Surrogate-model predictions

quartz (silicon dioxide) (space group No. 154), F-for-O substitution paired with an Ag-for-Si substitution by surrogate HSE06 hybrid DFT (remark: shallow levels aren't counted) → acceptor level (-/0) above E_v 2.12 eV
2H-aluminum nitride, Zn-for-Al substitution paired with a Fe-for-Al substitution by estimated HSE06 hybrid DFT (remark: shallow levels aren't counted) → double acceptor level (2-/-) above E_v 3.99 eV
ZrSiO4 (space group I41/amd), Ti on Si's site next to a vacancy of Zr by ML-predicted HSE06 hybrid DFT (remark: shallow levels aren't counted) → transition level (5-/4-) above E_v 6.43 eV
zinc-blende GaAs (space group F-43m), Cl on As's site next to Si on Ga's site by estimated HSE06 hybrid DFT (remark: shallow levels aren't counted) → transition level (-/+) above E_v 1.23 eV
α-Al2O3 (space group R-3c), Ga on Al's site next to Sc on Al's site by surrogate HSE06 hybrid DFT (remark: shallow levels aren't counted) → transition level (2-/0) above E_v 7.22 eV
rhombohedral LAO, vacant Al site paired with a Ni-for-La substitution by ML-estimated HSE06 hybrid DFT (remark: shallow levels aren't counted) → triple donor level (2+/3+) above E_v 0.15 eV
rutile stannic oxide (space group No. 136), vacant O site paired with a Sr-for-Sn substitution by ML-HSE06 hybrid DFT (remark: shallow levels aren't counted) → donor level (0/+) above E_v 0.57 eV
monoclinic zirconium dioxide (space group No. 14), P-for-Zr substitution paired with a Mg-for-Zr substitution by ML-predicted HSE06 hybrid DFT (remark: shallow levels aren't counted) → transition level (-/+) above E_v 1.39 eV
silicon-I, Ni interstitial paired with O on a lattice site by surrogate HSE06 hybrid DFT (remark: shallow levels aren't counted) → donor level (0/+) above E_v 0.33 eV
C-type scandia, Ti-for-Sc substitution paired with a Si-for-Sc substitution by estimated HSE06 hybrid DFT (remark: shallow levels aren't counted) → donor level (0/+) above E_v 4.64 eV
monoclinic HZO (HfZrO4) (space group No. 7), vacant Zr site paired with a Be-for-Hf substitution, an ordered alloy by ML-estimated HSE06 hybrid DFT (remark: shallow levels aren't counted) → acceptor level (-/0) above E_v 1.46 eV
cubic yttria, Ta-for-Y substitution paired with a Li-for-Y substitution by ML-HSE06 hybrid DFT (remark: shallow levels aren't counted) → acceptor level (-/0) above E_v 4.94 eV
wurtzite zinc(II) oxide, Y-for-Zn substitution paired with a Nb-for-Zn substitution by ML-estimated HSE06 hybrid DFT (remark: shallow levels aren't counted) → double donor level (+/2+) above E_v 2.42 eV
4H-silicon carbide (space group No. 186), Cu interstitial paired with a Co interstitial by surrogate HSE06 hybrid DFT (remark: shallow levels aren't counted) → acceptor level (-/0) above E_v 3.01 eV
monoclinic hafnia (space group No. 14), N interstitial paired with an In-for-Hf substitution by surrogate HSE06 hybrid DFT (remark: shallow levels aren't counted) → transition level (2-/0) above E_v 2.89 eV
beta-silicon nitride, C-for-N substitution paired with a B-for-Si substitution by ML-HSE06 hybrid DFT (remark: shallow levels aren't counted) → double donor level (+/2+) above E_v 0.11 eV
tetragonal germania, vanadium interstitial paired with a F interstitial by ML-HSE06 hybrid DFT (remark: shallow levels aren't counted) → donor level (0/+) above E_v 3.2 eV
B1 magnesia, F interstitial paired with an Al-for-Mg substitution by ML-predicted HSE06 hybrid DFT (remark: shallow levels aren't counted) → donor level (0/+) above E_v 0.69 eV
CaF2 (space group Fm-3m), C on F's site next to In on Ca's site by ML-HSE06 hybrid DFT (remark: shallow levels aren't counted) → transition level (4+/6+) above E_v 2.86 eV
cubic boron nitride (BN) (space group No. 216), Be interstitial paired with a P-for-N substitution by ML-predicted HSE06 hybrid DFT (remark: shallow levels aren't counted) → donor level (0/+) above E_v 3.94 eV
cubic zinc telluride (ZnTe) (space group No. 216), Si-for-Zn substitution paired with a Cl-for-Te substitution by ML-estimated HSE06 hybrid DFT (remark: shallow levels aren't counted) → transition level (-/+) above E_v 1.76 eV
hexagonal La2O3 (space group P-3m1), N on O's site next to interstitial Fe by ML-predicted HSE06 hybrid DFT (remark: shallow levels aren't counted) → triple donor level (2+/3+) above E_v 1.67 eV
Si2N2O (space group Cmc21), Al on Si's site next to P on O's site by ML-estimated HSE06 hybrid DFT (remark: shallow levels aren't counted) → transition level (+/3+) above E_v 0.96 eV
zinc-blende indium(III) phosphide (space group No. 216), Ga-for-P substitution paired with a Cd-for-In substitution by surrogate HSE06 hybrid DFT (remark: shallow levels aren't counted) → double acceptor level (2-/-) above E_v 1.26 eV
2H-MoS2 (space group P63/mmc), Ga on Mo's site next to a vacancy of S by ML-HSE06 hybrid DFT (remark: shallow levels aren't counted) → triple acceptor level (3-/2-) above E_v 1.31 eV
β-Ga2O3 (space group C2/m), Nb on Ga's site next to Ta on Ga's site by surrogate HSE06 hybrid DFT (remark: shallow levels aren't counted) → transition level (3+/4+) above E_v 2.15 eV
HfSiO4 (space group I41/amd), Cl on O's site next to Sb on Hf's site by ML-estimated HSE06 hybrid DFT (remark: shallow levels aren't counted) → transition level (0/2+) above E_v 3.76 eV
wurtzite gallium(III) nitride, vacant N site paired with a Lu-for-Ga substitution by ML-predicted HSE06 hybrid DFT (remark: shallow levels aren't counted) → acceptor level (-/0) above E_v 3.09 eV
cubic aluminum arsenide, aluminum divacancy by ML-estimated HSE06 hybrid DFT (remark: shallow levels aren't counted) → transition level (4-/3-) above E_v 1.78 eV
diamond-cubic Ge (space group Fd-3m), Ba on Ge's site next to interstitial Cr by surrogate HSE06 hybrid DFT (remark: shallow levels aren't counted) → double donor level (+/2+) above E_v 0.02 eV
anatase titania, Mn interstitial paired with a Fe interstitial by estimated HSE06 hybrid DFT (remark: shallow levels aren't counted) → double donor level (+/2+) above E_v 3.12 eV
C (space group Fd-3m), N on C's site next to interstitial Be by ML-estimated HSE06 hybrid DFT (remark: shallow levels aren't counted) → acceptor level (-/0) above E_v 4.73 eV